Estimates, from a fitted model

# ML-estimated forbidden gap [eV]; ML-estimated volume per atom [Å³ per atom]; ML-estimated Debye temperature [K]; ML-estimated high-frequency relative permittivity; ML-estimated elastic modulus [gigapascals]
Cd0.5Ba0.5Se 2.29, 30, 195, 6.1, 51
Cu3SbTe2Cl6 1.77, 25, 184, 5.6, 30.0
CdAg4Ge2Te7 0.37, 30, 154, 12, 34.8
Ba0.75La2.25Te4 1.27, 35, 187, 9, 58
Co2K2Te2O9 2.55, 14.7, 333, 3.1, 78
Ce0.05Sm0.95NbO4 4.89, 13.0, 413, 4.6, 149
Fe0.051Cd0.119ZrSe2 0.87, 25, 218, 10, 58
Fe0.1Mn0.9Te 1.44, 26, 188, 11, 48.5
ZrS2F12 6.77, 14.9, 195, 2.1, 16.9
Rb1.94K0.06SnBr6 2.92, 34, 126, 3.2, 15.7
NaPCd 1.07, 22, 287, 9, 63
Mg3Sb1.46Bi0.54 0.35, 27, 208, 13, 38.6
Sb3ClO4 3.12, 18.4, 230, 4.7, 46.0
Zn(BiO2)2 2.55, 15.5, 243, 5.2, 74
Zn0.99Be0.01O 3.31, 12.0, 429, 3.7, 119
GeSe0.49Te0.51 0.65, 25, 184, 17, 36.9
Zn0.64Mn0.36Ga2Se4 2.41, 24, 245, 6.5, 61
RbLaCdS3 3.24, 29, 204, 4.6, 40.6
RbLiCdS2 2.95, 24, 256, 4.2, 47.4
KHgPO4 3.83, 14.7, 267, 3.0, 55
GePtS3 1.96, 21, 215, 7.9, 46.6
Cs0.99Rb0.01Cl [No. 221] 8.15, 35, 173, 2.6, 23.9
Ba3Na6ZnTeSe6 2.70, 29, 218, 4.6, 44.3
Al0.17In0.83P [No. 216] 1.81, 24, 321, 9, 90